Estimates for ideal, clean interfaces

Pnma PbBi2S4(001) on I-42d CdSnP2(110) by surrogate r2SCAN+rVV10 -> work of separation 0.87 J/m²